# Neural-network predictions for real and hypothetical materials (not simulated directly)

[ML-r2SCAN meta-GGA] La4RhCu (#124): bare conduction-electron plasma energy Ep = 2.66 eV
[ML-r2SCAN meta-GGA] La2IrPd (P21/m): bare conduction-electron plasma energy Ep = 4.36 eV
[ML-r2SCAN meta-GGA] La7Mg3Ti2In5 (#14): bare conduction-electron plasma energy Ep = 1.32 eV
[ML-r2SCAN meta-GGA] CaZn4Ag (#65): bare conduction-electron plasma energy Ep = 6.68 eV
[ML-r2SCAN meta-GGA] Fr5S (Cmmm): bare conduction-electron plasma energy Ep = 1.65 eV
[ML-r2SCAN meta-GGA] BiScS2 (#166): bare conduction-electron plasma energy Ep = 4.51 eV
[ML-r2SCAN meta-GGA] YNiCu2Al (#44): bare conduction-electron plasma energy Ep = 5.64 eV
[ML-r2SCAN meta-GGA] Cr2AgSn9Te4Se8 (#12): bare conduction-electron plasma energy Ep = 1.63 eV
[ML-r2SCAN meta-GGA] Nb2W3Ir3 (#47): bare conduction-electron plasma energy Ep = 5.71 eV
[ML-r²SCAN+rVV10] Y6Si2CuSe3 (C2/m): bare conduction-electron plasma energy Ep = 2.16 eV
[ML-r2SCAN meta-GGA] ZrIr6Ga5 (#71): bare conduction-electron plasma energy Ep = 4.59 eV
[ML-r2SCAN meta-GGA] Ti3Al16Ga3Au7 (Immm): bare conduction-electron plasma energy Ep = 3.34 eV